Properties predicted by machine learning for materials that may not exist (not calculations).

ML-RPBE run on MnCo3Ni4Ge4 (P-3m1), (0001) surface finished: adsorption energy of OH by RPBE = 0.01 eV
ML-DFT-r2SCAN run on Rh₂SiSb (P2₁/m), (011) surface plane finished: adsorption energy of NH3 by r2SCAN = -0.99 eV